Rough figures, taken from calculations and perturbed at random

1. wurtzite AlN (P63mc), vacancy of N next to interstitial H: approximate HSE06 charge-state transition level (0/-) referenced to the VBM 4.56 eV
2. monoclinic HfO2 (P21/c), La on Hf's site next to Zr on Hf's site: approximate HSE06 charge-state transition level (0/-) referenced to the VBM 0.95 eV
3. α-quartz silica, defect pair of a substitutional arsenic impurity at the silicon site and a substitutional tin impurity at the silicon site: approximate HSE06 (remark: the host may rearrange around As_Si–Sn_Si(-1)) charge-state transition level (+/-) referenced to the VBM 4.2 eV
4. 4H-silicon carbide (P6₃mc), defect pair of a substitutional boron impurity at the carbon site and a substitutional magnesium impurity at the silicon site: approximate HSE06 (remark: B_C–Mg_Si can rearrange into a lower defect) charge-state transition level (2-/3-) referenced to the VBM 3.27 eV